Y9Ti3Th2 (space group P-3m1) was studied in ML-DFT (r2SCAN), where its plasma frequency equals 1.90 eV.
Within ML-r²SCAN+rVV10, a (11-2)-oriented surface of AsClLaNaO4 (space group C2/c) is found to have a surface energy of 0.68 J/m2.